Wherever a method is named below, the value is a machine-learned estimate of what it would give, not a calculation or measurement. Some random noise has been added.

If surrogate r2SCAN is used for an interface between Nb6C5 and Si(111) containing Sc at an interstitial site (remark: an idealized interface), the resulting bulk-to-interface transfer energy (dopant energy at the best interface site minus that in the semiconductor) is -2.4 eV.
When the ZrNi2Ga (relaxed from COD 1522464)/SiGe(001) interface with N on the Si sublattice (remark: an idealized interface) is treated with surrogate r2SCAN, the interface segregation energy is -2.3 eV.
Surrogate r2SCAN predicts the segregation energy (minimum dopant energy over interface sites minus its energy within the semiconductor) for a single W interstitial at the interface that Si(110) forms with TaRh3 (remark: an idealized interface) to be about -2.3 eV.
In the case of In on a host lattice site at the SiGe(001) face beneath a layer of amorphous Nb0.9Ti0.1O2.45 (remark: an idealized interface; a learned potential made the glass), the segregation energy per dopant atom from surrogate r2SCAN is -0.37 eV.
Within surrogate r2SCAN, the interface segregation energy (lowest-energy interface site minus semiconductor bulk site) for the HfN/Si(001) interface with Ni at an interstitial site (remark: an idealized interface) comes to -1.1 eV.
